formula	method	interfacial energy [J/m^2]
H-terminated diamond(100)–LaIr2 interface	ML-DFT-r2SCAN	1.68
GaN(000-1)–Ta5B6 interface	ML-DFT-r2SCAN	1.69
InBi on AlSb(110)	ML-DFT-r2SCAN	0.40
Cd2SeTe(110)–ZrIr2 interface	ML-DFT-r2SCAN	0.89
CdTe(001)–ScZn interface	ML-DFT-r2SCAN	-0.28
3C-SiC(110)–Mo3Ga interface	ML-DFT-r2SCAN	2.60
3C-SiC(100)–HfW2 interface	ML-DFT-r2SCAN	1.81
GaN(0001)–Ti4P3 interface	ML-DFT-r2SCAN	0.51